# Machine-learning estimates for real and hypothetical materials (not calculations)

Calculations on Cl1 O1 Si1 [Pmmn] with ML-HSE06 yield an electronic part of the relative permittivity (εel) of 2.8.